Surrogate-model predictions

crystal, symmetry, system, method, remark, result
bixbyite In2O3, -, titanium incorporated on the indium sublattice neighboring interstitial nitrogen, ML-predicted hybrid DFT (HSE06), -, "binding energy ((Ti_In-N_i)^{+} from Ti_In^{+} + N_i^{0}, energy released on pairing) 0.52 eV"
alpha-quartz SiO2, P3221, Al on Si's site next to O on Si's site, ML-predicted hybrid DFT (HSE06), -, "binding energy ((Al_Si-O_Si)^{-} from Al_Si^{-} + O_Si^{0}, energy released on pairing) 0.72 eV"
monoclinic ZrO2, P21/c, Cd on Zr's site next to Nb on Zr's site, surrogate hybrid DFT (HSE06), -, "binding energy (Fermi level at the host's own trapped hole's level, energy released on pairing) 0 eV"
m-HfO2, -, interstitial carbon neighboring interstitial fluorine, ML-predicted hybrid DFT (HSE06), -, "binding energy ((C_i-F_i)^{4-} from C_i^{3-} + F_i^{-}, energy released on pairing) -0.18 eV"
4H-SiC, -, carbon antisite on the silicon site neighboring zinc incorporated on the carbon sublattice, estimated hybrid DFT (HSE06), shallow levels aren't counted, (−/2−) charge transition level above the VBM 2.14 eV
monoclinic Al2 O3, "C2/m, monoclinic", "bromine diffusing interstitially, θ-phase, q = +3", estimated DFT (r2SCAN), -, migration barrier 1.08 eV
wurtzite BeO, P63mc, Li on Be's site next to Sr on Be's site, estimated hybrid DFT (HSE06), -, "binding energy ((Li_Be-Sr_Be)^{3-} from Li_Be^{-} + Sr_Be^{2-}, energy released on pairing) -0.56 eV"
rutile SnO2, P42/mnm, Br on O's site next to In on Sn's site, ML-hybrid DFT (HSE06), -, "binding energy ((Br_O-In_Sn)^{0} from Br_O^{+} + In_Sn^{-}, energy released on pairing) 0.75 eV"